Properties predicted by machine learning for known or invented materials (not first-principles results).

[ML-HSE06 + SOC] Al0.5625Ga0.4375As0.875Sb0.125/MgS0.8125Se0.125Te0.0625 on Zn0.75Cd0.25Se(001) (remark: this method failed a lab check): valence band lineup (first layer measured from the second layer) = 1.8 eV
[ML-HSE06 + SOC] InP0.6875As0.3125/In0.8125Al0.1875As0.125P0.875 heterojunction, (001) orientation, at the in-plane lattice constant of InAs (remark: this method failed a lab check): valence band lineup (first layer measured from the second layer) = 0.1 eV
[ML-HSE06 + SOC] In0.1875Al0.0625Ga0.75N/Ga0.125Al0.875N heterojunction, (0001) orientation, at the in-plane lattice constant of Al0.1875Ga0.8125N (remark: this method failed a lab check): valence band lineup (first layer measured from the second layer) = 0.7 eV
[ML-HSE06 + SOC] Ga0.5625In0.4375P/AlP0.75As0.25 heterojunction, (001) orientation, at the in-plane lattice constant of InP (remark: this method failed a lab check): valence band lineup (first layer measured from the second layer) = 0.3 eV
[ML-HSE06 + SOC] Al0.75Ga0.25P/In0.0625Ga0.9375As on Al0.8125Ga0.1875P(001) (remark: this method failed a lab check): valence band lineup (first layer measured from the second layer) = -1.2 eV
[ML-HSE06 + SOC] Ga0.1875Al0.8125As/Hg0.125Zn0.125Mg0.75S0.6875Se0.3125 heterojunction, (001) orientation, at the in-plane lattice constant of GaAs (remark: this method failed a lab check): valence band lineup (first layer measured from the second layer) = 1.4 eV
[ML-HSE06 + SOC] Si0.75Ge0.25/Ge0.875Sn0.125 on Ge(001) (remark: this method failed a lab check): valence band lineup (first layer measured from the second layer) = -0.7 eV
[ML-HSE06 + SOC] GaN/In0.25Al0.5Ga0.25N heterojunction, (10−10) orientation, at the in-plane lattice constant of GaN (remark: this method failed a lab check): valence band lineup (first layer measured from the second layer) = 0.1 eV
[ML-HSE06 + SOC] Ge0.4375Si0.5625/Ge0.8125Si0.1875 heterojunction, (001) orientation, at the in-plane lattice constant of Si0.21875Ge0.78125 (remark: this method failed a lab check): valence band lineup (first layer measured from the second layer) = -0.2 eV
[ML-HSE06 + SOC] Ga0.125Al0.875As/Ge0.46875Si0.53125 heterojunction, (110) orientation, at the in-plane lattice constant of Ge (remark: this method failed a lab check): valence band lineup (first layer measured from the second layer) = -0.8 eV
[ML-HSE06 + SOC] GaAs0.9375Sb0.0625/Al0.125Ga0.875As0.8125P0.1875 on GaAs(110) (remark: this method failed a lab check): valence band lineup (first layer measured from the second layer) = 0.3 eV
[ML-HSE06 + SOC] In0.375Al0.375Ga0.25As/In0.6875Ga0.3125As0.4375P0.5625 heterojunction, (001) orientation, at the in-plane lattice constant of InP (remark: this method failed a lab check): valence band lineup (first layer measured from the second layer) = 0.0 eV